These calculated values have been blurred a little, so none is exact.

For reference, the approximate HSE06 (Ansatz, unrelaxed, k points: 2) n-SBH change for substitutional B on Si site 3 (4 Ti and 2 Si neighbors) in layer 1 of the a-Ti0.50Si0.50/Si interface (sample 14) is about 0.19 eV.
With approximate HSE06+SOC, the n-SBH change for P_Ge on the film side of the a-Ti0.50(Si,Ge)0.50/Si0.5Ge0.5 contact (sample 4, site 3, neighbors: 4 Ti + 2 Ge + 1 Si) is 0.0 eV.
When In_Ge at film site 17 of the a-Ti0.50(Si,Ge)0.50/Si0.5Ge0.5 contact (wide sample 3, neighbors: 5 Ti, 1 Ge, 3 Si) is treated with approximate HSE06+SOC, the n-SBH change is -0.17 eV.
Applied to the P-for-Si substitution at plane 5, site 1 (4-fold coordinated by Si) in a-Ti0.33Si0.67-on-Si contact sample 1, approximate r²SCAN (VASP, relaxed, k points: 6) gives the n-SBH change as -0.9 eV.
Note on P for Ge in plane 3 (site 4, with 4 Si as neighbours) at a contact of amorphous Ti0.50(Si,Ge)0.50 on Si0.5Ge0.5, sample 2: n-SBH change with approximate r²SCAN (VASP, relaxed) is -0.24 eV.
For a-Ti0.62(Si,Ge)0.38/Si0.5Ge0.5 contact sample #3 with Si-site In (plane 1, site #1, neighbors 3 × Ti, 2 × Ge, 1 × Si), the n-SBH change expected from approximate r²SCAN (VASP, unrelaxed, k points: 2) is about -0.2 eV.
Approximate r²SCAN (Ansatz, unrelaxed) | Sn for Si in plane 1 (site 1, with 3 Ti, 2 Ge and 1 Si as neighbours) at a contact of amorphous Ti0.62(Si,Ge)0.38 on Si0.5Ge0.5, sample 3 | n-SBH change | about -0.18 eV
The short answer is that the approximate r²SCAN (VASP, unrelaxed, k points: 2, spin orbit: False) n-SBH change for the Sn-for-Si substitution at plane 2, site 1 (4-fold coordinated by Si) in a-Mo0.33Si0.67-on-Si contact sample 2 is about -0.10 eV.
